Estimates, from a fitted model

Table. ML-estimated band gap energy [eV].
Ba2YIn0.92Ho0.08Te5: 1.35
Ba6Fe1.6Co6.4S15: 0.60
MnSbSe0.4O2.6: 2.35
Ta₂Zn₂Bi₄As₄O₁₉: 3.09
Zn₆Cl₂O₅: 3.65
MnAs₀.₁₈P₂.₈₂: 0.49
Cs9Ho2As3P2: 1.07
Cs₂AgSbBr₅.₈I₀.₂: 2.20
CsLaZnSe₃ (No. 63): 2.81
EuCdSiS4: 2.64
InBi₀.₀₁Sb₀.₉₉: 0.17
Cu₃Hg₂In₃S₈ (No. 216): 1.11
Fe₀.₂Nd₁.₈Se₃: 1.24
Si₃Au₂SeI₂O₁₇: 2.85
TiCuS2: 0.79
(OH₄)₂TeBr₆: 2.85